Read every value below as a machine-learned estimate of what the stated method would give, not as a calculation or measurement. Some random noise has been added.

Evaluating the relaxed adhesion energy (work per area to split the interface, minimized over which surface keeps the impurity) for the Pd(111)/SrSnO3(001) (orthorhombic perovskite structure) boundary decorated with B at a dose of 6.5e14 cm^-2 (remark: this method failed a lab check: a work of adhesion's change between two substrates) with ML-predicted r2SCAN+rVV10 gives 2.9 J/m².
The interfacial work of separation (both surfaces relaxed, impurity retained by the one that binds it more strongly) for the Al(111)/CrB-type TaB(111) stack with Al at 0.75 monolayer coverage between the layers (remark: not checked against measurements), according to ML-predicted r2SCAN, is about 1.71 J/m2.
We consider Sb(0001) on calcium hexaboride-type YB6(111) with an amount of Ti equivalent to 1.43 ML between them (remark: not checked against measurements), for which the ML-predicted r2SCAN relaxed separation work is about 1.86 J/m².
For the relaxed work of separation of a film of In(101) on rhombohedral MoB2-type MoB2(10-14) with Ti at a dose of 9.6e14 cm^-2 at the interface (remark: not checked against measurements), ML-predicted r2SCAN yields 2.68 J/m².
